Values estimated by a neural network (not calculations):

When ZrZn6Cu4PdRh2 (space group I4/mmm) is calculated with ML-r²SCAN, the solar energy absorption of an opaque layer is 35.0 %. When PdLa4 (space group C2/m) is calculated with ML-r²SCAN, the imaginary part of the dielectric function at 633 nm is 21.8. We ran ML-r2SCAN+rVV10 shifted to the HSE06 gap on C17H20ClN (space group P21) and found that its Δn(589 nm) is 0.161. We ran ML-r2SCAN+rVV10 on the Ru(0001)/MoB2(10−14) interface (remark: this method failed a lab check) and found that its Young–Dupré contact angle is 69 °.